A fitted model's guesses for real and hypothetical materials (not calculations)

Formula & Symmetry & Functional & Result \\
\hline
VPt7Ge2 & No. 139 & ML-DFT-r2SCAN & resistivity times mean free path along worst axis 28.3 ×10⁻¹⁶ Ω m² \\
Ba4Al8Cu3Pt & P1 & ML-DFT-r2SCAN & unscreened plasma energy of free electrons 2.89 eV \\
CsW3Br3Cl4 & No. 163 & ML-r²SCAN+U+rVV10 & hole density of states mass 11.1 m_e \\
GaPt2Al4Si & No. 129 & ML-DFT-r2SCAN & highest plasma frequency 6.13 eV \\
Nb4ZnN2Se & No. 187 & ML-DFT-r2SCAN & interband ε2 (2 eV) 21.4 \\
Cs3CdGe2Br9 & No. 164 & ML-r²SCAN+rVV10 & electron density of states mass 0.41 m_e \\
Yb2MgS4 & No. 227 & ML-DFT-r2SCAN & cohesive energy with spin-orbit coupling 4.49 eV/atom \\
SnIn2Te2Se2 & No. 66 & ML-r²SCAN+rVV10 & vibrational free energy (50 K) 17.4 meV/atom \\